Surrogate-model predictions

compound	functional	remark	ideal work of separation [J/m^2]
HfO$_{2}$(210) (Pca2$_{1}$) covered by hexagonal Ti$_{5}$Si$_{3}$(10-10)	ML-estimated r²SCAN+rVV10	this method failed a lab check: work of separation	2.32